Wherever a method is named below, the value is a machine-learned estimate of what it would give, not a calculation or measurement. Some random noise has been added.

With estimated HSE06, the complex binding energy (sum of the two neutral formation energies minus that of the neutral pair) for substitutional Cd on the Zr site directly beside a vacancy left by a missing O atom in ZrSiO4 (I41/amd) is 5.8 eV.
Result for Zr at an interstitial site trapped by a cluster of four Te substituted next to a vacancy in Si (Fd-3m), estimated HSE06 level, sequential binding energy (energy with which the preformed neutral cluster holds one further neutral interstitial): 0.63 eV.
System: a single Zn atom replacing Ge as a nearest neighbour of one C atom in an interstitial position in SiGe, ordered as zinc blende (the real alloy is random); functional: estimated HSE06; pair stabilization energy (energy saved by combining two neutral defects into a neutral complex): about 1.6 eV.
We consider a defect pair in SiGe, ordered as zinc blende (the real alloy is random) with an extra Co atom between lattice sites next to Pt on the Si sublattice, for which the estimated HSE06 pair stabilization energy (energy saved by combining two neutral defects into a neutral complex) is about 1.30 eV.
According to estimated HSE06, the pair binding energy (energy of the isolated neutral defects minus that of the neutral pair) for interstitial H with O at an interstitial site as its nearest neighbour in anatase TiO2 equals about 2.84 eV.
The bulk-to-interface transfer energy (dopant energy at the best interface site minus that in the semiconductor) obtained with estimated r2SCAN for Mg on the Si sublattice at the Er3Si5/Si(110) interface (remark: an idealized interface) is -3.0 eV.
Estimated r2SCAN+rVV10 puts the relaxed separation work (lower of the values for leaving the impurity on the film or on the substrate) for a layer of NiAl(110) on a substrate of YF3(010) (β-YF3 structure) with O impurities at 2.4e14 cm⁻² sandwiched between them (remark: this method failed a lab check: a work of adhesion's change between two substrates) at 0.7 J/m².
The estimated HSE06 data give the defect-defect binding energy for a single Ag interstitial as a nearest neighbour of Fe on the Ge sublattice in SiGe (F-43m) (remark: all defects neutral) as about 1.50 eV.
The table lists the estimated HSE06 binding energy for SiGe containing Li substituting for Ge and F occupying one Si site as nearest neighbours (remark: all defects neutral) as 3.3 eV.
The estimated r2SCAN number for the separation energy per unit area (after relaxation, impurity kept on the side that minimizes the energy) of TiN(001) on ThO2(110) (fluorite structure) with H at 9.1 atoms per nm² between them (remark: not checked against measurements) is 0.4 J/m2.
Entry for the Pt(111)/A-type sesquioxide-type La2O3(0001) interface after the addition of a sheet density of 7.5e14 B atoms per cm² (remark: not checked against measurements): estimated r2SCAN relaxed separation work (lower of the values for leaving the impurity on the film or on the substrate) = about 1.96 J/m².
What does estimated r2SCAN give for the segregation energy per atom (most stable interface position minus a position inside the semiconductor) of Bi on a host lattice site at an interface site in the amorphous In0.8Nb0.2O1.7/Si(001) stack (remark: an idealized interface; a learned potential made the glass)? -1.1 eV.
